# A fitted model's guesses for known or invented materials (not calculations)

We ran ML-r2SCAN with HSE06 band edges on the 3C-SiC (110)–NbN interface (remark: this method failed a lab check) and found that its E_c − E_F at the interface is 0.45 eV.

We ran ML-r2SCAN+rVV10 with HSE06 band edges on a fcc Ni (111) contact to rhombohedral Al4C3 (0001) (remark: this method failed a lab check) and found that its E_c − E_F at the interface is 0.75 eV.

When tetragonal Cd2TeSe (102) in I-42d, #122 (from the bulk band edges) is calculated with ML-r2SCAN+rVV10, the ionization energy is 5.75 eV.

When monoclinic MgCdBe2Se4 in Pc, #7 is calculated with ML-r2SCAN+rVV10, the predicted band gap is 3.01 eV.